Machine-learning estimates, not calculations

Crystal  Symmetry  Case  Theory  Result
wurtzite ZnO  -  Se_O substitutional defect paired with one Ca atom in place of a host Zn atom at nearest-neighbour distance  ML-predicted HSE06  fixed-charge binding energy for Ca_Zn(0) + Se_O(+1) → Ca_Zn–Se_O(+1) 0 eV
baddeleyite-type HfO2  -  B on Hf's site next to W on Hf's site  ML-predicted HSE06  binding energy of the pair in charge state 0 0.67 eV
zinc-blende GaAs  -  complex of Cd substituting for Ga and substitutional Y on the Ga sublattice  ML-estimated HSE06  binding energy associated with Cd_Ga(-1) + Y_Ga(0) + h⁺ → Cd_Ga–Y_Ga(0) 0.07 eV
diamond cubic Si  Fd-3m  nearest-neighbour configuration of the Bi-on-Si substitution and an extra Co atom between lattice sites  ML-predicted HSE06  binding energy (positive if they attract) (Bi_Si(+1) + Co_i(+1) → Bi_Si–Co_i(+2)) -0.42 eV
3C-SiC  -  C_Si-Sn_Si complex  estimated HSE06  binding energy of the complex formed via C_Si(0) + Sn_Si(0) → C_Si–Sn_Si(0) 0.16 eV
c-In2O3  -  Se_O-W_In pair  ML-estimated HSE06  fixed-charge binding energy (q = +5) -1.54 eV
alpha-Al2O3  R-3c  single O interstitial paired with S at a site normally held by O at nearest-neighbour distance  surrogate HSE06  complex binding energy with E_F at the valence band's top 1.56 eV
hexagonal GaN  -  interstitial Ga adjacent to Fe at a site normally held by Ga  ML-HSE06  binding energy of the +2 complex 2.41 eV